Estimates, from a fitted model

For each compound: ML-estimated coefficient of linear thermal expansion [10⁻⁶/K]; ML-estimated Debye temperature Θ_D [K]; ML-estimated volume per atom [Å³/atom]; ML-estimated modulus of compression [GPa]
H$_{3}$NaNi is 24 492 8.09 61
FeGeI2Cl3 is 24 141 30.5 14.5
KZr2BO6 is 5.2 518 12.89 146
Cu$_{2}$N$_{2}$ is 15 313 11.39 89
Ca3AuC is 15 273 24.2 54
Al$_{9}$Ca$_{3}$K$_{2}$La$_{5}$Se$_{25}$ is 14 224 26.1 36.2
Na6MgO4 is 22 503 13.56 59
GeSb$_{2}$Zn (I-42d, tetragonal) is 7.6 259 28.1 57
BPd$_{2}$Ti$_{6}$ is 10 415 15.16 157
As$_{5}$Nb$_{6}$ is 9 368 17.87 133
Mg$_{8}$N is 22 432 19.78 48.9
CoNiO$_{4}$Si is 10 591 10.11 160
Mg$_{0.35}$Fe$_{0.65}$O is 11 582 9.89 154
NP$_{2}$ is 7.6 425 14.97 45.8
Ca$_{5}$Sb$_{6}$Zn$_{4}$ is 17 243 26.8 46.4
Hf$_{0.77}$Ti$_{0.23}$C$_{0.94}$ is 7.7 595 12.32 236
BrCl (bromine chloride) is 50 128 30.6 7.5
O$_{6}$Rh$_{2}$W is 6.0 451 10.73 239
Cd$_{0.4}$Fe$_{1.6}$N$_{0.65}$C$_{0.27}$ is 12 398 10.86 182
Al$_{6}$SiTi$_{10}$ is 11 494 16.38 119
Ba$_{2}$O$_{3}$Pt is 11 297 17.54 103
Zn$_{0.8}$Zr$_{0.2}$ is 15 344 16.12 99
AgH$_{3}$O$_{5}$Se (Cc, monoclinic) is 24 216 11.59 26.4
O$_{29}$Ru$_{12}$ is 7.0 543 10.66 197